ML-r2SCAN meta-GGA predicts that strontium gallium arsenide (SrGa2As2) (P63/mmc) (evaluated at temperature T = 300 K) has a lattice contribution to the thermal diffusivity of 4.6 mm²/s. ML-r²SCAN+U predicts that Ge2 O4 V1 (Fdd2) (evaluated at temperature T = 300 K) has a lattice contribution to the thermal diffusivity of 1.54 mm²/s. ML-r²SCAN+rVV10 gives manganese copper tin oxide (MnCu2SnO6) (P1) (evaluated at temperature T = 300 K) a lattice contribution to the thermal diffusivity of 3.12 mm²/s. ML-r²SCAN+rVV10 predicts that indium gallium phosphide (In7GaP8) (P1) (evaluated at temperature T = 300 K) has a lattice contribution to the thermal diffusivity of 22.6 mm²/s. ML-r²SCAN+rVV10 gives O1 S1 Sr2 (Pmn21) (evaluated at temperature T = 300 K) a lattice contribution to the thermal diffusivity of 2.57 mm²/s. ML-r²SCAN+rVV10 predicts that magnesium beryllium telluride (Mg2BeTe3) (Cmc21) (evaluated at temperature T = 300 K) has a lattice contribution to the thermal diffusivity of 8.7 mm²/s. ML-r2SCAN meta-GGA gives S1 Sn2 Te1 (I-42d) (evaluated at temperature T = 300 K) a lattice contribution to the thermal diffusivity of 0.74 mm²/s. ML-r2SCAN meta-GGA predicts that magnesium metasilicate (R-3) (evaluated at temperature T = 300 K) has a lattice contribution to the thermal diffusivity of 8.7 mm²/s. ML-r²SCAN+U gives Al2Mn2O7 (Fd-3m) (at 300 K) a lattice contribution to the thermal diffusivity of 1.62 mm²/s. ML-r2SCAN meta-GGA gives magnesium molybdate (Cmcm) (evaluated at temperature T = 300 K) a lattice contribution to the thermal diffusivity of 3.57 mm²/s. ML-r²SCAN+rVV10 gives Cd2 Se3 Te1 Zn2 (Pnma) (evaluated at temperature T = 300 K) a lattice contribution to the thermal diffusivity of 1.91 mm²/s. ML-r²SCAN+U gives Ge1 O6 Ti2 (P-1) (evaluated at temperature T = 300 K) a lattice contribution to the thermal diffusivity of 2.52 mm²/s. ML-r²SCAN+rVV10 gives calcium yttrium oxide (CaY2O4) (Cmcm) (evaluated at temperature T = 300 K) a lattice contribution to the thermal diffusivity of 2.28 mm²/s. ML-r2SCAN meta-GGA gives Cd1 Cl1 H1 (P4/nmm) (evaluated at temperature T = 300 K) a lattice contribution to the thermal diffusivity of 0.98 mm²/s. ML-r2SCAN meta-GGA gives As1 Cs2 Mo1 Nd1 O8 (Ibca) (evaluated at temperature T = 300 K) a lattice contribution to the thermal diffusivity of 0.48 mm²/s. ML-r2SCAN meta-GGA gives silicon arsenide (P-3m1) (evaluated at temperature T = 300 K) a lattice contribution to the thermal diffusivity of 27.0 mm²/s. ML-r2SCAN meta-GGA gives Al1 H1 Na1 O1 S2 (Fdd2) (evaluated at temperature T = 300 K) a lattice contribution to the thermal diffusivity of 0.89 mm²/s. ML-r2SCAN meta-GGA predicts that calcium copper neodymium oxide (Ca3CuNdO6) (C2/c) (evaluated at temperature T = 300 K) has a lattice contribution to the thermal diffusivity of 1.09 mm²/s. ML-r2SCAN meta-GGA gives tungsten dinitride (P-6m2) (evaluated at temperature T = 300 K) a lattice contribution to the thermal diffusivity of 81 mm²/s. ML-r²SCAN+rVV10 gives Sc5Si2AgTe9S3 (F-43m) (at 300 K) a lattice contribution to the thermal diffusivity of 0.90 mm²/s. ML-r²SCAN+U gives magnesium cobalt iridium oxide (Mg2CoIr3O8) (Fddd) (evaluated at temperature T = 300 K) a lattice contribution to the thermal diffusivity of 8.3 mm²/s. ML-r2SCAN meta-GGA predicts that strontium barium fluoride (Sr3BaF8) (I4/mmm) (evaluated at temperature T = 300 K) has a lattice contribution to the thermal diffusivity of 2.35 mm²/s. ML-r²SCAN+U+rVV10 predicts that Cl4 I3 Na1 W3 (P-31c) (evaluated at temperature T = 300 K) has a lattice contribution to the thermal diffusivity of 0.40 mm²/s. ML-r2SCAN meta-GGA predicts that Al1 F1 Mo1 O4 (P2) (evaluated at temperature T = 300 K) has a lattice contribution to the thermal diffusivity of 2.47 mm²/s.